Estimated by a model fitted to DFT

Formula & Functional & Remark & Result \\
\hline
monoclinic Ba2ZnO3(001) grown on cubic GeTe(100) & ML-predicted r²SCAN+rVV10 & - & work of separation (WoS) 1.03 J/m^2 \\
monoclinic PbTi3O7(100) grown on cubic GeTe(110) & ML-predicted r²SCAN+rVV10 & - & work of separation (WoS) 0.4 J/m^2 \\
interface between Ta(110) and NbC(110) (rock salt structure) & ML-predicted r²SCAN+rVV10 & this method has passed no lab check, and failed one on pairs that react & interfacial cleavage energy 5.17 J/m^2 \\
P6/mmm ThNi2(10-10) on Cmcm Fe3Al2Si4(001) & ML-predicted r²SCAN+rVV10 & - & work of separation (WoS) 4.4 J/m^2 \\